Values estimated by a neural network (not simulated directly):

BiSF [P4/nmm], (100) surface, from the bulk band edges by ML-r2SCAN -> ionization potential (IP) 5.69 eV
ZnSc2O4 [C2/m] by ML-r2SCAN -> hole mass 2.06 m₀
LiLaBr₄ [No. 12] by ML-r²SCAN+rVV10 -> average electron effective mass 2.9 m₀
Nd₃TaO₇ [No. 20], vacancy-mediated Nd self-diffusion, ion charge: 3, path: the easiest by ML-HSE06 on a learned potential's paths -> Em 2.21 eV